Estimates, from a fitted model

# ML-estimated second-order elastic constant C44 [GPa]; ML-estimated bulk modulus B [GPa]
K4Mg3CdF12: 35.4 67
CCdF3: 14.3 44.0
GePt3: 67 229
ZrBr3.038I0.062: 7.8 15.7
Tm0.06SbI4.94 (P63/mmc, hexagonal): 6.6 9.1
Cu0.9Cr0.1: 73 134
Ti0.6Fe0.4O2: 80 173
LiRhF4 (I41/a): 37.5 64
Ga0.8Co6.32Cu0.0176W0.8624: 144 206
Sn2Mo: 66 117
LaCo: 14.3 54
Cs3LaF6: 8.5 26.0
Hf0.25Ti0.75C0.91: 172 237
Fe0.63Mn0.37 (Fm-3m, cubic): 132 124
OsS3: 48.1 70
Yb7In2ClO13: 60 141
Ca0.95Ba0.05O: 75 109
NbOP: 92 216
CaZn7O8: 32.4 125
Ca0.6Cd0.4F2: 29.2 88
Nb0.16Mo0.84: 103 245
InSbS4 (I-4, tetragonal): 17.3 20.2
KBiTe2 (R-3m, rhombohedral): 18.8 28.7
YCu2B2C: 56 156
Co0.2Zn0.8: 49.6 109
Cr0.96Co0.04: 106 168
HfNb2: 21.1 140
Zr(SeS4)2: 10.1 15.7
Ce0.25Gd0.75Te1.95: 24.4 57
P4W3: 126 226
ClGa3 (Pm-3m, cubic): 18.4 38.1
Na5In3H14: 11.9 15.6